Machine-learning estimates, not calculations

Calculations on cuprite Cu<sub>2</sub>O(110) with a bcc Cr(110) overlayer with surrogate r2SCAN+rVV10 (remark: this method failed a lab check: work of separation) yield a work of separation (WoS) of 3.21 J/m^2.
Calculations on monoclinic HfSe<sub>3</sub>(10-1) with a rhombohedral RbTmO<sub>2</sub>(10-14) overlayer with surrogate r2SCAN+rVV10 yield a work of separation (WoS) of 0.57 J/m^2.
Calculations on trigonal CaMg<sub>2</sub>Sb<sub>2</sub>(10-11) with a hexagonal BeO(11-20) overlayer with surrogate r2SCAN+rVV10 yield a work of separation (WoS) of 0.38 J/m^2.
Calculations on tetragonal TeO<sub>2</sub>(101) with a rhombohedral As(0001) overlayer with surrogate r2SCAN+rVV10 (remark: this method failed a lab check: work of separation) yield a work of separation (WoS) of 0.28 J/m^2.
Calculations on cubic ZrRu(110) with a cubic TiIr<sub>3</sub>(110) overlayer with surrogate r2SCAN+rVV10 yield a work of separation (WoS) of 5.28 J/m^2.
With surrogate r2SCAN+rVV10, we obtain for cubic ScAuSn(110) with a cubic MgSe(100) overlayer a work of separation (WoS) of 0.83 J/m^2.
With surrogate r2SCAN+rVV10, we obtain for cubic CaO(100) with a cubic PtAl(100) overlayer (remark: this method failed a lab check: work of separation) a work of separation (WoS) of 1.6 J/m^2.
With surrogate r2SCAN+rVV10, we obtain for R-3c LaCuO3(10-14) on Fm-3m Ni(110) a work of separation (WoS) of 3.09 J/m^2.